Formula & Symmetry & Theory & Result \\
\hline
Rh2Co5Ga & Pbam & ML-r²SCAN & shear modulus 75 GPa \\
niobium disulfide/MoSSe monolayer (S side down) junction & - & ML-r2SCAN+rVV10 & work of separation without relaxation 0.34 J m⁻² \\